Estimates, from a fitted model

Columns: ML-estimated band-gap energy [eV]; ML-estimated Debye temperature Θ_D [kelvin]; ML-estimated bulk modulus [gigapascals]; ML-estimated volume per atom [Å^3]; ML-estimated highest phonon frequency [cm⁻¹]
Rb2SnBr5.1I0.9 2.2 121 12.2 36.0 213
CsBi(CrO4)2 1.9 225 34.1 17.13 937
Tm0.53Pr0.47VO4 3.4 398 122 13.81 902
RbTbS1.6O0.4 3.6 266 52 25.3 379
Zn1.3Cd1.7P2 0.9 257 68 20.5 314
RbCuBr 3.0 160 17.8 30.8 187
Al0.11Ga0.89N 3.6 639 200 11.40 734
Ag3SbTe3 (P21/c, no. 14) 1.0 116 25.7 27.5 173